ML-r²SCAN+rVV10 gives monoclinic Ba6PtP2 (C2/m, monoclinic) a free-carrier plasma frequency of 1.5 eV. ML-r2SCAN predicts that orthorhombic Nd3Rh2Sn7 (Cmmm, orthorhombic) has a free-carrier plasma frequency of 3.7 eV. ML-r2SCAN predicts that Ac3Pt8Au (R3m) has a free-carrier plasma frequency of 3.3 eV. ML-r²SCAN+rVV10 gives monoclinic Ca2GaBiAs (P2_1/m, monoclinic) a free-carrier plasma frequency of 2.9 eV. ML-r2SCAN predicts that hexagonal Ti6Si2B (P-62m, hexagonal) has a free-carrier plasma frequency of 3.0 eV. ML-r2SCAN gives tetragonal VFeAu (I4mm, tetragonal) a free-carrier plasma frequency of 4.1 eV. ML-r2SCAN predicts that tetragonal CrPd6Cu (P4/mmm, tetragonal) has a free-carrier plasma frequency of 3.9 eV. ML-r2SCAN gives Zr14MoGa (P4/mmm) a free-carrier plasma frequency of 3.4 eV.